Properties predicted by machine learning for possibly hypothetical materials (not calculations):

ML-DFT-r2SCAN run on film of NbGa3 on c-BN (001) finished: interface energy = 4.27 J/m²